La2RhSn (P21/m) was studied in ML-r2SCAN, where its daylight through a 10 nm film equals 30 %.
Within ML-r2SCAN, Sr6Hf6BeRu2C6N10 (P-6m2) is found to have a daylight through a 10 nm film of 54 %.